Task: estimate the ML-r2SCAN result for a-CoFeP (atomic ratio Co:Fe:P = 42:40:18) (remark: a learned potential made the glass).
Answer: gravimetric density 7.69 g cm⁻³

Q: What does ML-r2SCAN+rVV10 give for melt-quenched amorphous Si$_{24.5}$Al$_{15.7}$O$_{34.1}$N$_{25.7}$ (remark: a learned potential made the glass)?
A: The gravimetric density is 2.89 g cm⁻³.